Formula, Symmetry, Case, Method, Remark, Result
Ba4AsO, Cm, -, ML-r2SCAN+rVV10, -, estimated band gap 0.00 eV
1L SnS2 supported on Cu(110), -, -, ML-r2SCAN+rVV10, -, ideal work of separation (unrelaxed) 4.36 J/m^2
barium strontium copper fluoride (BaSrCuF6), Imma, -, ML-HSE06, -, estimated band gap 4.58 eV
zirconium tantalum mercury sulfide (ZrTa5HgS10), P3m1, -, ML-r2SCAN+rVV10, -, plasma energy ħω_p 2.03 eV
Cu-Ru compound CuRu7, Fm-3m, (111)-oriented surface, ML-r2SCAN, -, oxygen adsorption energy calculated with the r²SCAN functional -0.40 eV
Tb-Au-Sn compound Tb2Au6Sn3, P-62m, -, ML-r2SCAN, -, modulus of rigidity (G) 18.3 GPa
calcium chromium oxide (CaCrO4), Cmcm, O vacancy (V_O), ML-r2SCAN with HSE06 band edges, further charges may be stable, (+1/0) thermodynamic transition level above the valence band edge 3.13 eV
Cd(0001) coating on Sc2Si2O7(111) (thortveitite structure), -, -, ML-r2SCAN+rVV10, this method failed a lab check, ideal work of separation 0.45 J/m^2
yttrium molybdenum oxide (Y2MoO6), Aea2, -, ML-r2SCAN, -, formation energy -3.15 eV per atom
Cs9In4Ge3Bi6P, Cc, -, ML-r2SCAN+rVV10, -, me* 0.64 m₀
Ra4BiAsO, P42/mmc, -, "ML-HSE06, on the structure from r2SCAN", -, high-frequency dielectric constant (HSE06) 7.72
VSi2 on a ZnO(000-1) substrate, -, -, ML-r2SCAN, -, interfacial energy per unit area (γ_int) 0.11 J/m^2